| compound | space group | functional | estimated E_gap [eV] |
|---|---|---|---|
| NaLi8Ag3F12 | R-3 | ML-r2SCAN+rVV10 | 2.88 |